| Compound | Space group | Functional | 33 component of the elastic stiffness tensor in Voigt notation [GPa] |
|---|---|---|---|
| GdS2 (gadolinium disulfide) | P21/c | ML-r²SCAN | 148 |
| PtCu2Zn2Sc2 | I4/mmm | ML-r²SCAN | 169 |
| In2CoMg4 | C2/m | ML-r²SCAN | 86 |
| LiZnPO4 (lithium zinc phosphate) | P21/c | ML-r²SCAN | 103 |
| W5NiNb4 | P4/mmm | ML-r²SCAN | 387 |
| Co2RuFe | I4/mmm | ML-r²SCAN | 280 |
| Sn2Al3Ge | P-3m1 | ML-r²SCAN | 107 |
| Bi3Y10Te15As9 | P-62m | ML-r2SCAN+rVV10 | 76 |